CuHg2InS4 in Pmn21, substitutional lithium impurity at the mercury site (Li_Hg)
functional: ML-HSE06
remark: further charges may be stable
transition level above valence band (0/-1): 0.03 eV

Cd3BeTe4 in I-42m, substitutional nitrogen impurity at the tellurium site (N_Te)
functional: ML-r2SCAN+rVV10 with HSE06 band edges
remark: further charges may be stable
transition level above valence band (0/-1): 0.07 eV

InGa2CrSe6 in C2/c, selenium antisite on the indium site (Se_In)
functional: ML-HSE06
remark: further charges may be stable
transition level above valence band (0/-1): 0.73 eV

ordered In0.25Al0.75As in P-43m, substitutional nickel impurity at the indium site (Ni_In)
functional: ML-HSE06
remark: further charges may be stable
transition level above valence band (0/-1): 0.47 eV

ScN in P63mc, substitutional gallium impurity at the nitrogen site (Ga_N)
functional: ML-HSE06
remark: further charges may be stable
transition level above valence band (0/-1): 2.39 eV

Ca2ZnO3 in P-3m1, substitutional tungsten impurity at the zinc site (W_Zn)
functional: ML-r2SCAN with HSE06 band edges
remark: further charges may be stable
transition level above valence band (0/-1): 4.37 eV

SrZnTe2 in I-42d, Sr vacancy
functional: ML-r2SCAN+rVV10 with HSE06 band edges
remark: further charges may be stable
transition level above valence band (0/-1): 0.32 eV

zincospiroffite (Zn2Te3O8), substitutional nitrogen impurity at the oxygen site (N_O)
functional: ML-r2SCAN with HSE06 band edges
remark: further charges may be stable
transition level above valence band (0/-1): 1.43 eV